# Output of a DFT surrogate

With ML-DFT-r2SCAN, we obtain for SrCa7Mg16Ge16 [I4/mmm, No. 139] a 66 component of the elastic stiffness tensor in Voigt notation of 37 GPa.
With ML-r2SCAN+rVV10, we obtain for Ag2GeSiS4 [I422, No. 97] a 11 component of the elastic stiffness tensor in Voigt notation of 73 GPa.
With ML-r2SCAN+rVV10, we obtain for the orthorhombic RuP2 (010)/SiC (110) (F-43m) interface a shortest distance across the interface of 1.8 angstrom.
With ML-DFT-r2SCAN, we obtain for Na3Cr2TiS6 [C2/m, No. 12] (300 K) a lattice thermal diffusivity (D_lat) of 2.2 mm²/s.
With ML-r2SCAN+rVV10, we obtain for B7H13C7NO7 [C2/c, No. 15] a Pugh ratio (K/G) of 2.0.
With ML-r2SCAN+rVV10, we obtain for Sn2SeO [P21/m, No. 11] (300 K) a median mean free path of heat-carrying phonons of 17 nm.
With ML-DFT-r2SCAN, we obtain for LaCu7Zn5 [Imm2, No. 44] an imaginary dielectric function ε2 (interband only) at 1 eV of 53.
With ML-DFT-r2SCAN, we obtain for Ba3LaZn4 [Pbcm] a longitudinal wave velocity of 2.9 km/s.
Calculations on TiNb5Zn2Mo3Pt3 [P-3m1, No. 164] with ML-DFT-r2SCAN yield an energy of the lowest non-ferromagnetic order relative to the ferromagnetic state of 0 meV per magnetic atom.
Calculations on V14MoRu [P4/nmm, No. 129] with ML-DFT-r2SCAN yield an energy of the lowest-lying plasmon of 11 eV.
Calculations on Fr2RbBr3 [P-3m1, No. 164] with ML-DFT-HSE06 yield an estimated smallest direct gap of 5.2 eV.
Calculations on Cs5Br4F [Immm, No. 71] with ML-r2SCAN+rVV10 yield an estimated lowest direct bandgap including spin-orbit interaction of 4.7 eV.
Calculations on CuTaNbO6 [P42nm, No. 102] with ML-r2SCAN+U yield an estimated smallest direct gap of 1.9 eV.
With ML-r2SCAN+U, we obtain for CaZnCoF6 [P-31c, No. 163] (300 K) a median mean free path of heat-carrying phonons of 21 nm.
Calculations on Y6AgP2 [P-31m, No. 162] with ML-r2SCAN+rVV10 yield a density of electronic states at εF of 0.61 per eV per atom.
With ML-r2SCAN+rVV10, we obtain for a-La0.6Zr0.33Hf0.07Ox (remark: a learned potential made the glass) an average cation coordination number of 6.6.